Task: estimate the ML-r²SCAN+rVV10 result for a film of Hf (0001) on PtSi (111) (MnP type) (remark: this method failed a lab check).
Answer: work of interfacial separation per unit area 4.07 J m⁻²

Task: estimate the ML-r²SCAN+rVV10 result for Au(001) on WSi2(110) (molybdenum disilicide structure) (remark: this method failed a lab check).
Answer: work of interfacial separation per unit area 2.69 J m⁻²

Task: estimate the ML-r²SCAN+rVV10 result for a film of Bi (0001) on NbB (111) (CrB type) (remark: this method failed a lab check).
Answer: work of interfacial separation per unit area 1.32 J m⁻²

Task: estimate the ML-r²SCAN+rVV10 result for a film of Ru (0001) on KBr (110) (rock salt type) (remark: this method failed a lab check).
Answer: work of interfacial separation per unit area 0.58 J m⁻²

Q: What does ML-r²SCAN+rVV10 give for a film of Sb (0001) on Mo-terminated SrMoO₃ (001) (cubic perovskite type) (remark: this method failed a lab check)?
A: The work of interfacial separation per unit area is 0.94 J m⁻².

Q: What does ML-r²SCAN+rVV10 give for a film of Rh (001) on ZrN (001) (rock salt type) (remark: this method failed a lab check)?
A: The work of interfacial separation per unit area is 4.03 J m⁻².

Q: What does ML-r²SCAN+rVV10 give for CuAu(101) on BeAl2O4(100) (olivine structure) (remark: this method failed a lab check)?
A: The work of interfacial separation per unit area is 1.36 J m⁻².

Q: What does ML-r²SCAN+rVV10 give for Tl(0001) on MoO2(100) (tugarinovite structure) (remark: this method failed a lab check)?
A: The work of interfacial separation per unit area is 0.79 J m⁻².

Q: What does ML-r²SCAN+rVV10 give for Cd(0001) on SrHfO3(001) (orthorhombic perovskite structure) (remark: this method failed a lab check)?
A: The work of interfacial separation per unit area is 0.68 J m⁻².

Task: estimate the ML-r²SCAN+rVV10 result for a film of Li (110) on CaF₂ (111) (fluorite type) (remark: this method failed a lab check).
Answer: work of interfacial separation per unit area 0.41 J m⁻²

Q: What does ML-r²SCAN+rVV10 give for a film of Ni (111) on YOF (0001) (rhombohedral oxyfluoride type) (remark: this method failed a lab check)?
A: The work of interfacial separation per unit area is 0.55 J m⁻².

Q: What does ML-r²SCAN+rVV10 give for a film of Ca (111) on Ni₂B (101) (CuAl2 type) (remark: this method failed a lab check)?
A: The work of interfacial separation per unit area is 2.79 J m⁻².

Task: estimate the ML-r²SCAN+rVV10 result for a film of Ru (0001) on NbB (111) (CrB type) (remark: this method failed a lab check).
Answer: work of interfacial separation per unit area 5.12 J m⁻²

Task: estimate the ML-r²SCAN+rVV10 result for CoAl(110) on TaN-ended TaN(11−21) (ε-TaN structure) (remark: this method failed a lab check).
Answer: work of interfacial separation per unit area 3.13 J m⁻²

Task: estimate the ML-r²SCAN+rVV10 result for a film of Sb (0001) on Ta₂B (101) (CuAl2 type) (remark: this method failed a lab check).
Answer: work of interfacial separation per unit area 2.34 J m⁻²

Task: estimate the ML-r²SCAN+rVV10 result for a film of Ce (111) on TaN-terminated TaN (112̄1) (ε-TaN structure) (remark: this method failed a lab check).
Answer: work of interfacial separation per unit area 3.14 J m⁻²